Calculated results with some random noise added

{"compound": "monoclinic HfO2", "space_group": "P21/c", "system": "N on O's site next to a vacancy of O", "method": "approximate HSE06", "binding energy (positive = bound) for (N(O)–V(O))^× formed from N(O)′ + V(O)^• [eV]": 0.75}
{"compound": "BN", "space_group": "P63/mmc", "system": "Ge migration by the interstitial mechanism, hexagonal, charge +2", "method": "approximate r2SCAN", "migration barrier in the (0 0 1) plane [eV]": 0.77}